{"formula": "Na(110) on an YTaO4(−111) (M′-fergusonite structure) substrate", "xc": "ML-r2SCAN+rVV10 with HSE06 band edges", "electron barrier [eV]": 0.67}
{"formula": "Pt3Sn(111) on a BeO(11−20) (wurtzite structure) substrate", "xc": "ML-r2SCAN+rVV10 with HSE06 band edges", "electron barrier [eV]": 5.54}
{"formula": "Ni(111) on a KCl(110) (rock salt structure) substrate", "xc": "ML-r2SCAN+rVV10 with HSE06 band edges", "electron barrier [eV]": 2.52}
{"formula": "Sn(100) on Ta2O5(110) (B-type pentoxide structure)", "xc": "ML-r2SCAN+rVV10 with HSE06 band edges", "electron barrier [eV]": 1.68}
{"formula": "TiAl(101) on LaOBr(001) (matlockite structure)", "xc": "ML-r2SCAN+rVV10 with HSE06 band edges", "electron barrier [eV]": 1.19}
{"formula": "Sc(0001) on a SrHfO3(001) (orthorhombic perovskite structure) substrate", "xc": "ML-r2SCAN+rVV10 with HSE06 band edges", "electron barrier [eV]": 0.83}
{"formula": "Ce(001) on a Li2O(111) (antifluorite structure) substrate", "xc": "ML-r2SCAN+rVV10 with HSE06 band edges", "electron barrier [eV]": 3.12}
{"formula": "Os(0001) on a Nb2O5(111) (B-type pentoxide structure) substrate", "xc": "ML-r2SCAN+rVV10 with HSE06 band edges", "electron barrier [eV]": 0.76}
{"formula": "TiN(001) on a WO3(010) (monoclinic tungsten trioxide structure) substrate", "xc": "ML-r2SCAN+rVV10 with HSE06 band edges", "electron barrier [eV]": -0.10}
{"formula": "Cr(110) on ZnO(11−20) (wurtzite structure)", "xc": "ML-r2SCAN+rVV10 with HSE06 band edges", "electron barrier [eV]": -0.31}
{"formula": "Ga(010) on Y2Si2O7(110) (thortveitite structure)", "xc": "ML-r2SCAN+rVV10 with HSE06 band edges", "electron barrier [eV]": 2.38}
{"formula": "W(110) on Ta3N5(110) (pseudobrookite structure)", "xc": "ML-r2SCAN+rVV10 with HSE06 band edges", "electron barrier [eV]": 0.35}